# Approximate values from a learned model for materials that may not exist

ML-r²SCAN gives GeLuZr (Pnma) an unscreened plasma frequency of 2.4 eV. ML-r²SCAN predicts that Ag₈Mg₂Ni (Immm) has an unscreened plasma frequency of 6.0 eV. ML-r²SCAN predicts that Tb7NbAl2IrPd (P-4m2) has an unscreened plasma frequency of 2.2 eV. ML-r²SCAN predicts that Au₃Cr₈Ga₂₁La₈ (P6̄2m) has an unscreened plasma frequency of 1.8 eV.